These calculated values have been blurred a little, so none is exact.

This section concerns the junction between SiSn (Sn content 6.25%) and Ge, strained to Si (001), whose barrier height for electrons going from Si0.9375Sn0.0625 to Ge in approximate HSE06 + SOC is 0.4 eV.
Q: What is the approximate HSE partitioning energy (bulk AlAs minus bulk GaAs) for Sn replacing Al or Ga at the interface of AlAs grown on GaAs(001) (1.56×10¹⁴ cm⁻²)? A: about 0.03 eV.
The approximate HSE result for the complex binding energy (> 0 is attractive) for Fermi energy at mid-gap of Mg on Si's site next to Mg on Si's site in beta-Si3N4 (P63/m) is about -1.88 eV.
If approximate r²SCAN is used for Au migration by the interstitial mechanism in GaP (F-43m, zinc-blende, charge -1), the resulting migration barrier in all three dimensions is about 0.78 eV.
What does approximate r²SCAN give for the energy change on moving the impurity from bulk germanium to the interface of interstitial F at the Ge/Si(001) interface (0.84×10¹⁴ cm⁻²)? about -0.02 eV.
Entry for NiSb (0001)/MnPS3 (001) (remark: this method failed a lab check: a barrier's change between two metals on one substrate): approximate r2SCAN+rVV10 with HSE06 band edges hole barrier height = 1.8 eV.
When Zn (0001) on top of β-gallia-type Ga2O3 (010) is treated with approximate r2SCAN+rVV10 with HSE06 band edges, the electron barrier height is 1.5 eV.
In approximate HSE, the metastable (3+/2+) triple donor level below the conduction band associated with W on In's site next to interstitial O in InGaZnO4 (P2/m, an ordered alloy) is about 0.7 eV.
